Surrogate-model predictions

Crystal & Space group & Case & Theory & Result \\
\hline
rhombohedral YOF & - & diffusing Fe interstitials in the +3 charge state & ML-r2SCAN & migration barrier 2.12 eV \\
ZnS & - & La_Zn with a neighbouring V_Zn [-1], zinc-blende & ML-estimated r2SCAN & migration barrier 1.74 eV \\
bixbyite Y2O3 & - & N_i with charge -1 & surrogate HSE06 & migration barrier 1.63 eV \\
BeO & - & Br on interstitial sites carrying total charge -1, wurtzite & estimated HSE06 & migration barrier 1.81 eV \\
wurtzite AlN & - & -3 state of vacancy-mediated Mn_Al (V_Al partner) & ML-HSE06 & diffusion barrier 2.42 eV \\
ZnSe & F-43m & vacancy-mediated In diffusion, zinc-blende, on Zn's site, paired with a vacancy of Zn, charge -1 & surrogate r2SCAN & diffusion barrier 1.49 eV \\
YF3 & Pnma & interstitial Sb diffusion, orthorhombic, charge +1 & estimated r2SCAN & migration barrier 0.91 eV \\
bcc Nb & - & vacancy-mediated B_Nb (V_Nb partner) & ML-predicted r2SCAN & migration barrier 1.11 eV \\
HfO2 & P21/c & N(O) diffusing via V(O) in the +1 charge state, monoclinic & estimated HSE06 & migration enthalpy 2.29 eV \\
TiO2 & P42/mnm & Te interstitial, q = +2, rutile & estimated r2SCAN & migration barrier 1.25 eV \\
monoclinic ZrO2 & - & +4 state of Se in interstitial configuration & ML-predicted HSE06 & migration energy 2.62 eV \\
SiC & - & Fe_i [+3], 4H & surrogate HSE06 & hopping barrier for long-range diffusion 3.02 eV \\
LiTaO3 & R3c & interstitial Fe diffusion, rhombohedral, charge +1 & surrogate r2SCAN & migration barrier 1.23 eV \\
Cu & - & Lu substituting Cu and migrating via a Cu vacancy, fcc & ML-predicted r2SCAN & kinetic barrier to long-range diffusion 0.97 eV \\
wurtzite GaN & - & Fe_i carrying total charge +3 & ML-r2SCAN & long-range migration barrier 1.51 eV \\
GeO2 & P3121 & mobile interstitial W in the +3 charge state, α-quartz & estimated r2SCAN & long-range migration barrier 1.41 eV \\
In2O3 & Ia-3 & As migration by the interstitial mechanism, bixbyite, charge -1 & surrogate r2SCAN & rate-limiting migration barrier 1.43 eV \\
Y3Al5O12 & Ia-3d & antimony migration by the interstitial mechanism, garnet, charge +1 & ML-estimated HSE06 & diffusion barrier 0.79 eV \\
germanium & - & Hf interstitial with charge +1 & ML-HSE06 & migration barrier 1.84 eV \\
bixbyite Sc2O3 & - & interstitial Zr atoms with charge +4 & surrogate r2SCAN & migration barrier 2.29 eV \\
C & - & vacancy-assisted Bi on C sites (with V_C) [0], diamond-cubic & ML-predicted r2SCAN & activation energy for migration 10.68 eV \\
InP & F-43m & S_P bound to a nearest-neighbour P vacancy carrying total charge -2, zinc-blende & ML-predicted HSE06 & activation energy for migration 2.4 eV \\
Si3N4 & - & Se(N) diffusing via V(N) [+2], β-phase & ML-HSE06 & diffusion barrier 5.25 eV \\
crystalline InGaZnO4, with Ga and Zn ordered in rows & - & interstitial H atoms [-1] & ML-estimated HSE06 & hopping barrier for long-range diffusion 1.01 eV \\
AlAs & F-43m & La(i) carrying total charge +1, zinc-blende & surrogate HSE06 & energy barrier for diffusion (excluding formation) 1.51 eV \\
rock-salt TiC & - & Ti-site Re with an adjacent Ti vacancy & ML-r2SCAN & diffusion barrier 5.3 eV \\
CdTe & - & B_Cd–V_Cd complex in the -1 charge state, zinc-blende & ML-predicted r2SCAN & migration barrier 2.07 eV \\
tetragonal SrTiO3 & - & +2 state of interstitially diffusing Si & surrogate r2SCAN & migration energy 1.23 eV \\
Si & - & Be_int in charge state 0, diamond-cubic & ML-estimated HSE06 & migration barrier 0.64 eV \\
zinc-blende GaAs & - & -2 state of C_i & surrogate r2SCAN & rate-limiting migration barrier 1.04 eV \\
zinc-blende ZnTe & - & Ru atom at an interstitial site, q = 0 & ML-predicted r2SCAN & activation energy for migration 0.88 eV \\
BN & P63/mmc & interstitial K carrying total charge +1, hexagonal & ML-predicted HSE06 & hopping barrier for long-range diffusion 0.3 eV \\